| Formula | Symmetry | Case | Functional | Energy of formation [eV] |
|---|---|---|---|---|
| orthorhombic Ca3Si4 | Immm | neutral Ca monovacancy, Ca-rich growth conditions | ML-DFT (r2SCAN) | 2.2 |
| monoclinic SnGe | C2/m | neutral Sn monovacancy, Sn-rich growth conditions | ML-DFT (r2SCAN) | 2.2 |